Machine-learning estimates, not calculations

I41/amd Sn(100) on P63mc MgTe(10-10) was studied in surrogate r2SCAN+rVV10 (remark: this method failed a lab check: work of separation), where its work of separation equals 0.47 J m-2.
P4/mmm NbIr(110) on P42/mnm RuO2(110) was studied in surrogate r2SCAN+rVV10, where its work of separation equals 4.08 J m-2.
Within surrogate r2SCAN+rVV10, TaRu(110) deposited on BaMg$_{2}$Sb$_{2}$(0001) (remark: this method failed a lab check: work of separation) is found to have a work of separation of 2.05 J m-2.
iron rhodium (110) deposited on scandium oxide (110) was studied in surrogate r2SCAN+rVV10 (remark: this method failed a lab check: work of separation), where its work of separation equals 1.53 J m-2.
P63/mmc Cd(0001) on Fd-3m YNi2(111) was studied in surrogate r2SCAN+rVV10, where its work of separation equals 2.36 J m-2.
Within surrogate r2SCAN+rVV10, Pm-3m HoTl(110) on F-43m ScAuSn(110) (remark: this method failed a lab check: work of separation) is found to have a work of separation of 2.21 J m-2.
Within surrogate r2SCAN+rVV10, Cmcm ScGe(001) on Im-3m Ta(110) is found to have a work of separation of 3.07 J m-2.
Fm-3m Cu(110) on I41/a BaAu2O4(100) was studied in surrogate r2SCAN+rVV10 (remark: this method failed a lab check: work of separation), where its work of separation equals 2.87 J m-2.
Zr$_{3}$AlN(021) deposited on TaNi$_{3}$(001) was studied in surrogate r2SCAN+rVV10, where its work of separation equals 4.39 J m-2.
Within surrogate r2SCAN+rVV10, potassium(100) deposited on sodium bromide (100) (remark: this method failed a lab check: work of separation) is found to have a work of separation of 0.19 J m-2.
Within surrogate r2SCAN+rVV10, the barium oxide (110)–indium(101) interface (remark: this method failed a lab check: a work of adhesion's change between two substrates) is found to have a work of separation of 1.05 J m-2.
tantalum triselenide (001) deposited on aluminum fluoride (11$\bar{2}$0) was studied in surrogate r2SCAN+rVV10 (remark: this method failed a lab check: work of separation), where its work of separation equals 0.19 J m-2.
tantalum ditelluride (20$\bar{1}$) deposited on NbRh$_{3}$(111) was studied in surrogate r2SCAN+rVV10, where its work of separation equals 1.82 J m-2.
Within surrogate r2SCAN+rVV10, 4H silicon carbide (0001)A deposited on beryllium carbide (111) is found to have a work of separation of 3.62 J m-2.
Within surrogate r2SCAN+rVV10, thulium oxyiodide (001) deposited on dysprosium oxytelluride (103) is found to have a work of separation of 0.35 J m-2.
YGa$_{2}$(10$\bar{1}$1) deposited on lanthanum vanadate (010) was studied in surrogate r2SCAN+rVV10 (remark: this method failed a lab check: work of separation), where its work of separation equals 1.17 J m-2.
Within surrogate r2SCAN+rVV10, strontium titanate (110) deposited on lanthanum nitride (100) is found to have a work of separation of 0.9 J m-2.
neodymium oxysulfide (0001) deposited on SrCaSi(100) was studied in surrogate r2SCAN+rVV10, where its work of separation equals 0.75 J m-2.
Within surrogate r2SCAN+rVV10, Pm-3m BaSnO3(110) on P4/nmm NdOBr(001) is found to have a work of separation of 0.72 J m-2.
Within surrogate r2SCAN+rVV10, zirconium trialuminide (001) deposited on osmium diphosphide (101) (remark: this method failed a lab check: work of separation) is found to have a work of separation of 3.49 J m-2.
P-3m1 SiTe2(01-11) on Fm-3m CaF2(110) was studied in surrogate r2SCAN+rVV10 (remark: this method failed a lab check: work of separation), where its work of separation equals 0.22 J m-2.
Within surrogate r2SCAN+rVV10, YNiSb(110) deposited on zinc telluride (110) is found to have a work of separation of 1.61 J m-2.
Within surrogate r2SCAN+rVV10, Ir(001) on PtSi(011) (MnP structure) (remark: this method has passed no lab check, and failed one on pairs that react) is found to have a work of separation of 4.39 J m-2.
Within surrogate r2SCAN+rVV10, the nickel germanide (210)–nickel(001) interface (remark: this method has passed no lab check, and failed one on pairs that react) is found to have a work of separation of 3.32 J m-2.
Fm-3m Rh(100) on C2/m Ni3Sn4(001) was studied in surrogate r2SCAN+rVV10, where its work of separation equals 3.78 J m-2.
P4/nmm SnO(001) on R-3m CuInO2(11-20) was studied in surrogate r2SCAN+rVV10, where its work of separation equals 0.61 J m-2.
protactinium nitride (100) deposited on silver hexafluoroantimonate (100) was studied in surrogate r2SCAN+rVV10 (remark: this method failed a lab check: work of separation), where its work of separation equals 5.58 J m-2.
zinc gallate (100) deposited on osmium diphosphide (101) was studied in surrogate r2SCAN+rVV10, where its work of separation equals 2.27 J m-2.
fcc cobalt(111) deposited on c-BN(111)B was studied in surrogate r2SCAN+rVV10 (remark: this method failed a lab check: work of separation), where its work of separation equals 3.13 J m-2.
Within surrogate r2SCAN+rVV10, molybdenum disilicide (001) deposited on lanthanum bromide (11$\bar{2}$0) (remark: this method failed a lab check: work of separation) is found to have a work of separation of 0.54 J m-2.
niobium-tin(111) deposited on strontium metavanadate (100) was studied in surrogate r2SCAN+rVV10 (remark: this method failed a lab check: work of separation), where its work of separation equals 1.8 J m-2.
Within surrogate r2SCAN+rVV10, the lanthanum indate (010)–strontium(111) interface (remark: this method failed a lab check: a work of adhesion's change between two substrates) is found to have a work of separation of 3.12 J m-2.